Rough figures, taken from calculations and perturbed at random

approximate HSE06 hybrid DFT run on polar orthorhombic hafnium oxide (Pca2_1, No. 29), W incorporated on the Hf sublattice (W_Hf) finished: (1-/3-) level's depth below the conduction band minimum = 0.87 eV
approximate HSE06 hybrid DFT run on alpha-alumina, H–C defect pair (H_i–C_O) finished: E_bind (positive = bound) for (C_O-H_i)¹⁺ formed from C_O⁰ + H_i¹⁺ = 1.65 eV
approximate HSE06 hybrid DFT run on alpha-quartz SiO2 (P3221), C on Si's site next to Hf on Si's site (remark: C_Si–Hf_Si can rearrange into a lower defect) finished: E_bind (positive = bound) for p-type limit, E_F = E_v = 0.76 eV
approximate HSE06 hybrid DFT run on m-zirconia, Ta–N defect pair (Ta_Zr–N_O) (remark: N_O–Ta_Zr(+8) may not be converged) finished: E_bind (positive = bound) for (N_O-Ta_Zr)⁸⁺ formed from N_O⁵⁺ + Ta_Zr¹⁺ + 2 h⁺ = -1.16 eV